Compound	Space group	Theory	Band-gap shift per unit pressure [meV/GPa]
orthorhombic YGd7O12	I212121, no. 24	ML-DFT (r2SCAN)	14
monoclinic AlLa3O6	Pc, no. 7	ML-DFT (r2SCAN)	15
cubic Mg4B6O12Se	I-43m, no. 217	ML-DFT (r2SCAN)	58
triclinic ZnBaOSe	P1, no. 1	ML-DFT (r2SCAN)	58